# Neural-network predictions

| compound | theory | remark | Young modulus [GPa] |
|---|---|---|---|
| amorphous Ga38Ge37Zr13Nb12 oxide | ML-r2SCAN+rVV10 | a learned potential made the glass | 84 |